Rough figures, taken from calculations and perturbed at random.

The approximate r2SCAN prediction for the charge-state transition level (+1/-1) referenced to the VBM of interstitial H in diamond cubic Si (Fd-3m) is about 0.6 eV.
We consider a pair made of a substitutional silicon impurity at the indium site and a substitutional titanium impurity at the indium site in bixbyite In2O3 (Ia-3, #206), for which the approximate HSE06 association energy for (Si_In–Ti_In)^{•••} from Si_In^{•} + Ti_In^{•} + h⁺ (> 0 is attractive) is about 0.8 eV.
The association energy for (Ga_In–O_i)^{••} from Ga_In^{×} + O_i^{••} (> 0 is attractive) obtained with approximate PBE0 for a pair made of a substitutional gallium impurity at the indium site and an oxygen self-interstitial in bixbyite In2O3 (Ia-3, #206) is 0.70 eV.
The table lists the approximate HSE06 association energy for neutral defects (> 0 is attractive) for Mg on B's site next to O on N's site in BN (F-43m) as about 7.01 eV.
The approximate HSE06 with spin–orbit coupling data give the segregation energy relative to the bulk for B for Si in plane 4 (site 1, with 4 Si as neighbours) at a contact of amorphous Ti0.50Si0.50 on Si, sample 6 as -0.83 eV.
The approximate r2SCAN relative energy of the most stable configuration found at 2.52 Å separation (q = +2, closest pair set to zero) for a pair made of substitutional phosphorus and substitutional phosphorus in cubic diamond (C) is -1.76 eV.
In the case of a pair made of the calcium vacancy and a fluorine self-interstitial in fluorite CaF2 (remark: the host may rearrange around v_Ca–F_i(+1)), the charge-state transition level (+1/0) referenced to the VBM from approximate r2SCAN is 0.06 eV.
The approximate r2SCAN value of the average segregation energy per defect for a Σ5 (310) grain boundary in iridium with sulfur replacing the host atom at the spacious site is -2.15 eV.
